## gallium fluoride (0001) with a lanthanum oxytelluride (101) overlayer, coincidence cell 3
ML-r2SCAN+rVV10 with HSE06 band edges results
VBO (La2O2Te − GaF3): 6.54 eV

## gallium arsenide/In0.4375Ga0.5625As0.8125P0.125Sb0.0625 heterojunction on GaAs(001)
ML-HSE06 with spin–orbit coupling results
remark: this method failed a lab check
CBO (In0.4375Ga0.5625As0.8125P0.125Sb0.0625 − GaAs): -0.29 eV

## Al2Zn2Fe2B2O11 in Pm, #6
ML-HSE06, on the structure from r2SCAN+U results
electronic part of the relative permittivity (ε_el): 3.62

## germanium(100) with an aluminum phosphide (110) overlayer
ML-r2SCAN+rVV10 with HSE06 band edges results
VBO (AlP − Ge): -1.67 eV

## Cu2CaB6Te2 in Aea2, #41
ML-HSE06 hybrid DFT results
estimated electronic band gap: 0.03 eV

## AlMo2(BO3)3 in P321, #150
ML-r2SCAN+U results
conduction-band effective mass: 4.7 m0

## Hf6SnC in R-3, #148, (10-10)-oriented surface
ML-r2SCAN meta-GGA results
WF: 3.80 eV

## a-SiO2/VO_x/a-HfO2 (3.6×10¹⁴ V atoms/cm² in the interlayer)
ML-r2SCAN meta-GGA results
remark: a learned potential made the glass; this method failed a lab check; the HfO2 is largely crystalline
shift in threshold voltage: -0.233 V

## Th4Ga3Cu2 in I4/mcm, #140
ML-PBEsol with spin–orbit coupling results
resistivity ρ at 300 K: 121 μΩ-cm

## a-La0.77Al0.23O1.5
ML-r2SCAN with HSE06's shift results
remark: a learned potential made the glass; this method failed a lab check
estimated E_Tauc: 5.17 eV

## AlAs/In0.5625Al0.4375As on InP(001)
ML-HSE06 with spin–orbit coupling results
remark: this method failed a lab check
CBO (In0.5625Al0.4375As − AlAs): -0.18 eV

## Bi2Se2S in Cmmm, #65
ML-HSE06 hybrid DFT results
electronic part of the relative permittivity (ε_el): 15.2

## KTiF6 in P-1, #2
ML-r2SCAN+U+rVV10 results
formation enthalpy: -3.04 eV per atom

## Sc4Al3 in P6/mmm, #191, (10-10)-oriented surface
ML-r2SCAN meta-GGA results
specific surface energy: 1.46 J/m^2

## Sc5Si3(10-10) on top of BaHfN2(001)
ML-r2SCAN+rVV10 with HSE06 band edges results
remark: this method failed a lab check
electron injection barrier: 0.07 eV

## Ti14Fe7IrRh38 in C2, #5, (3 3 -1)-oriented surface
ML-r2SCAN+rVV10 results
WF: 4.68 eV

## La2Ta3Cu2BiCl2O14 in P2_1/m, #11
ML-r2SCAN meta-GGA results
estimated electronic band gap: 0.80 eV

## scheelite erbium orthovanadate, interstitial H
an ML model of the study of a defect (r2SCAN, against HSE06's band edges) results
remark: further charges may be stable
mid-gap defect formation energy in the most favourable chemical-potential limit: 0.37 eV

## Sr2SnO4 (strontium orthostannate) in Pbam, #55
ML-HSE06 hybrid DFT results
static dielectric constant: 12.2

## Ca2HgO2Cl2 in C2/m
ML-r2SCAN meta-GGA results
bulk elastic modulus: 47.7 GPa

## RbScGeSe3 in P2_1/m, #11
ML-r2SCAN meta-GGA results
remark: without LO-TO splitting
ω_max(Γ): 275 cm^-1

## HfGa10CuC2O22 in Pc, #7
ML-r2SCAN+rVV10 results
shear modulus: 88 GPa

## gallium nitride covered by amorphous Y0.8Zr0.2S0.97N0.42
ML-r2SCAN with hybrid band edges results
remark: a learned potential made the glass; this method failed a lab check
ΔE_c (Y0.8Zr0.2S0.97N0.42 relative to GaN): 0.71 eV

## Na2Hg5Si4O14 in P-1, #2
ML-r2SCAN+U results
bulk elastic modulus: 62 GPa

## Se24H24Cl6Cu2Sr4O8 in P-1, #2
ML-r2SCAN+rVV10 results
estimated electronic band gap: 0.82 eV

## amorphous Ge33Si15S41As11
ML-r2SCAN+D3 results
remark: a learned potential made the glass
ΔE_form: -0.23 eV per atom

## Cr2Ti5O13 in P-1, #2
ML-HSE06 hybrid DFT results
electronic part of the relative permittivity (ε_el): 5.72

## InAs0.6875P0.3125/Al0.625Ga0.375As0.3125Sb0.6875 heterojunction on InP(001)
ML-HSE06 with spin–orbit coupling results
remark: this method failed a lab check
VBO (InAs0.6875P0.3125 − Al0.625Ga0.375As0.3125Sb0.6875): -0.36 eV

## Zn0.5625Mg0.4375S0.375Te0.625/In0.9375Al0.0625As0.9375P0.0625 heterojunction on GaSb(001)
ML-HSE06 with spin–orbit coupling results
remark: this method failed a lab check
CBO (In0.9375Al0.0625As0.9375P0.0625 − Zn0.5625Mg0.4375S0.375Te0.625): -1.18 eV

## Sr2TeAt2 in P-3m1, #164, (10-13)-oriented surface, from the bulk band edges
ML-r2SCAN meta-GGA results
E_vac − E_VBM: 5.39 eV

## a-Sn0.64Zr0.3Ta0.06O2.03
ML-r2SCAN with HSE06's shift results
remark: a learned potential made the glass; this method failed a lab check
estimated E_Tauc: 3.43 eV

## MnCoSi/silicon(110) Schottky contact
ML-r2SCAN meta-GGA results
specific interface energy γ_i: 2.53 J/m^2